Within ML-r²SCAN+rVV10, Al2In2Te5 [P-3m1, #164] (remark: without LO-TO splitting) is found to have a highest-frequency Γ mode without LO–TO splitting of 376 1/cm.